ML estimates for real and hypothetical materials (not simulated directly)

Compound, Symmetry, Method, Bulk modulus B [GPa]
YbTi3Cr4Rh9Au8, I4/mmm, ML-r2SCAN, 169
Hf3ZrNb11V12Mo6, "P-4m2, #115", ML-r2SCAN, 170
Gd4W2TeO15, C2/c, ML-r2SCAN+U, 134
Ba4La6Tl2Ga12Ru, "Im-3m, #229", ML-r2SCAN, 48
PbMg7Re16O32, "I-42m, #121", ML-r2SCAN+U, 171
Ba3Nb3O6(SbO3)2, "P-62m, #189", ML-r2SCAN, 106
Sc3Pb7, "Cmmm, #65", ML-r2SCAN, 57
magnesium dibromide, "Im-3m, #229", ML-r2SCAN+rVV10, 28
Ce3O3(O2)2, "C2/m, #12", ML-r2SCAN, 139
CsTbSe2, P63/mmc, ML-r2SCAN+rVV10, 41
Nb2Mo3O14, "Cm, #8", ML-r2SCAN+rVV10, 86
LaCu2PtSb, "I4mm, #107", ML-r2SCAN, 106